| Compound | Space group | Theory | Elastic constant (C33) [GPa] |
|---|---|---|---|
| monoclinic intermetallic Ba8ScIn2 | C2/m, #12 | ML-DFT-r2SCAN | 25 |
| Zr5PdIr4 | P4/mmm | ML-DFT-r2SCAN | 241 |
| orthorhombic intermetallic Sc3Ir2Al | Cmmm, #65 | ML-DFT-r2SCAN | 193 |
| BaLaSbTe | R3m | ML-r2SCAN+rVV10 and r2SCAN | 65 |
| orthorhombic scandium hafnium silicide (Sc3HfSi8) | Pmm2, #25 | ML-DFT-r2SCAN | 175 |
| orthorhombic intermetallic Ba3Pd4Ni4 | Immm, #71 | ML-DFT-r2SCAN | 113 |
| Ba6LaInCu3Ir3Ru | P4/nmm | ML-DFT-r2SCAN | 51 |
| tetragonal copper tungsten oxide (Cu4WO5) | I4, #79 | ML-r2SCAN+U | 119 |
| orthorhombic intermetallic MoPt3 | Pmmn, #59 | ML-DFT-r2SCAN | 455 |
| orthorhombic intermetallic Mg2Ni2Ga | Immm, #71 | ML-DFT-r2SCAN | 137 |
| tetragonal lutetium lanthanum telluride (LuLa5Te8) | I-4, #82 | ML-r2SCAN+rVV10 | 109 |
| tetragonal chromium indium boride (Cr5InB2) | I4/mcm, #140 | ML-DFT-r2SCAN | 226 |